Values estimated by a neural network for real and hypothetical materials (not simulated directly):

Crystal & Space group & System & Functional & Remark & Result \\
\hline
Y2Zr7O2N8 & R-3m & (10-17) surface & ML-r2SCAN & - & surface energy 1.56 J m⁻² \\
FrK2InBr6 & R3 & - & ML-r²SCAN+rVV10 & - & effective mass of holes 13.5 mₑ \\
wurtz-stannite AgCd2GaS4 & - & Si incorporated on the Ga sublattice & ML-HSE06 & further charges may be stable & transition level ε(+/0) measured from the VBM 2.22 eV \\
Mn & I-43m & Si in dilute solid solution & ML-r2SCAN & - & impurity solution energy relative to its pure element -0.95 eV \\
ErScO3 & R-3c & - & ML-r²SCAN, quasi-harmonic to first order & - & r²SCAN orientation-averaged coefficient of linear thermal expansion at room temperature 6.7 ppm/°C \\
WSe2 monolayer on a Ru(0001) electrode & - & - & ML-r²SCAN+rVV10 & - & work per unit area to rigidly separate the interface 1.30 J m⁻² \\
NaNiIO6 & P1 & (10-2) surface, from the bulk band edges & ML-HSE06 & - & valence band maximum below the vacuum level 8.27 eV \\
GeSe2O6 & C2/c & - & ML-r2SCAN & - & ΔHf -1.06 eV/atom \\
non-crystalline Sb–S (37 at.% Sb and 63 at.% S) & - & - & ML-HSE06 & a learned potential made the glass & estimated gap without tail states 2.19 eV \\
FrLiZnS2 & I-4m2 & N on S's site, in the growth that favours it most & ML-r²SCAN+rVV10 with HSE06 band edges & further charges may be stable & defect formation energy E^f for a mid-gap Fermi level 2.50 eV \\
Ag(111) (Fm-3m) deposited on AlGaAs2(100) (P-4m2) [zincblende (110)] & - & - & ML-r²SCAN+rVV10 with HSE06 band edges & this method failed a lab check & n-type SBH 1.01 eV \\
Ti4Au4C3 & P-6m2 & - & ML-r2SCAN & - & incompressibility 177 GPa \\
Cs3Sb2Br4Cl3F2 & P-3m1 & - & ML-r²SCAN+rVV10 & - & electron band mass 0.49 mₑ \\
Ag3Au2Sb & P4/mmm & (110) surface & ML-r²SCAN+rVV10 & - & work function 4.68 eV \\
Cs2CoAl4Si2 & I4/mmm & - & ML-r²SCAN+rVV10 & - & shear modulus G 21.9 GPa \\
Ca7Mn(O2)8 & P1 & - & ML-r²SCAN0 & - & total (electronic + ionic) dielectric constant 9.6 \\
BaZn4O5 & Cmc21 & - & ML-r2SCAN & - & ΔHf -1.87 eV/atom \\
iridium in molybdenum at 800 K & - & - & ML-r2SCAN & - & GB segregation free energy -1.25 eV \\
MoTe2 monolayer on a PdTe2 electrode & - & - & ML-r²SCAN+rVV10 & - & work per unit area to rigidly separate the interface 0.31 J m⁻² \\
NaSnF5(100) slab & C2/c & - & ML-RPBE & - & ΔE_ads(OH) at the RPBE level 2.38 eV \\
CsKCa6Zn2Sb6 & P4mm & - & ML-r²SCAN+rVV10 & - & shear modulus G 15.8 GPa \\
TlGaSeS2 & Cmcm & - & ML-r²SCAN+rVV10 & - & electron band mass 0.37 mₑ \\
NbFe2CoIr14W2(201) slab & P4/mmm & - & ML-r2SCAN & - & surface energy 2.80 J m⁻² \\
RbNa2PaF8 & I-4m2 & - & ML-r2SCAN & - & estimated Eg 4.94 eV \\